Properties predicted by machine learning for real and hypothetical materials (not calculations):

Formula  Symmetry  Functional  Ionization energy [eV]
TiCdSiSnO7(100) surface  Pna2_1  ML-DFT-r2SCAN  7.12